# Values estimated by a neural network for real and hypothetical materials

ML-r2SCAN meta-GGA run on Al₈C₃N (space group No. 25) finished: mean linear thermal expansion at 300 K = 7.6 ppm/K
ML-r²SCAN, quasi-harmonic to first order run on Cs7Tl4ZnRh7 (space group Pmmn) finished: mean linear thermal expansion at 300 K by r2SCAN = 23.1 10⁻⁶/K
ML-r2SCAN meta-GGA run on EuTh2GeSe3 (space group P4/mnc) finished: mean linear thermal expansion at 300 K = 10.0 ppm/K
ML-r²SCAN, quasi-harmonic to first order run on PdGe13Si17P (space group P1) finished: mean linear thermal expansion at 300 K by r2SCAN = 5.2 10⁻⁶/K